# ML estimates (not simulated directly)

We ran ML-r2SCAN on amorphous Al-Sn-Si-O (cation ratio Al:Sn:Si = 62:20:18) (remark: a learned potential made the glass) and found that its estimated gap with tail states is 3.5 eV.

When amorphous Si-Ta-Al-Sc-O (cation ratio Si:Ta:Al:Sc = 40:30:23:7) is calculated with ML-r2SCAN (remark: a learned potential made the glass), the estimated gap with tail states is 3.9 eV.

When amorphous silicon-antimony-tellurium (5 at.% Si, 22 at.% Sb and 73 at.% Te) is calculated with ML-r2SCAN+D3 (remark: a learned potential made the glass), the estimated gap without tail states is 0.9 eV.

When amorphous Al₄₂O₄₈.₂N₉.₉ is calculated with ML-r2SCAN (remark: a learned potential made the glass), the estimated gap with tail states is 3.3 eV.